1. amorphous Rh66Si23B11: ML-r²SCAN (remark: a learned potential made the glass) density 8.27 g/cm³
2. melt-quenched amorphous Y77Ca14B9: ML-r²SCAN (remark: a learned potential made the glass) density 3.94 g/cm³
3. melt-quenched amorphous Al53Co25B19P3: ML-r²SCAN (remark: a learned potential made the glass) density 4.46 g/cm³
4. glassy (SiO2)0.974(In2O3)0.026: ML-r2SCAN+rVV10 (remark: a learned potential made the glass) density 2.40 g/cm³